## Si0.59Mg0.32B0.09O0.67N0.643 glass
ML-r²SCAN+rVV10 results
remark: a learned potential made the glass
Young's modulus E: 144 GPa

## Fe71B14N15 glass (at.%)
ML-r²SCAN results
remark: a learned potential made the glass; the modulus is about 15% above a fully relaxed glass's
Young's modulus E: 170 GPa

## amorphous W55Hf24N21 at 3.434 g/cm³
ML-r²SCAN+rVV10 results
remark: a learned potential made the glass
Young's modulus E: 416 GPa

## (SnO2)0.734(K2O)0.171(P2O5)0.095 glass
ML-r²SCAN+rVV10 results
remark: a learned potential made the glass
Young's modulus E: 62 GPa

## (SiO2)0.72(TeO2)0.28 glass
ML-r²SCAN+rVV10 results
remark: a learned potential made the glass
Young's modulus E: 56 GPa

## (SnO2)0.506(GeO2)0.345(In2O3)0.149 glass
ML-r²SCAN+rVV10 results
remark: a learned potential made the glass
Young's modulus E: 105 GPa

## amorphous Zr29Ti29As25Al17 oxide
ML-r²SCAN+rVV10 results
remark: a learned potential made the glass
Young's modulus E: 105 GPa

## amorphous Ta39Si61 at 2.143 g/cm³
ML-r²SCAN+rVV10 results
remark: a learned potential made the glass
Young's modulus E: 163 GPa

## amorphous In77Ti23 oxide
ML-r²SCAN+rVV10 results
remark: a learned potential made the glass
Young's modulus E: 109 GPa

## Si0.75Al0.19B0.06O0.697N0.786 glass
ML-r²SCAN+rVV10 results
remark: a learned potential made the glass
Young's modulus E: 169 GPa

## (HfO2)0.74(BaO)0.26 glass
ML-r²SCAN+rVV10 results
remark: a learned potential made the glass
Young's modulus E: 97 GPa

## (TeO2)0.63(TiO2)0.37 glass
ML-r²SCAN+rVV10 results
remark: a learned potential made the glass
Young's modulus E: 58 GPa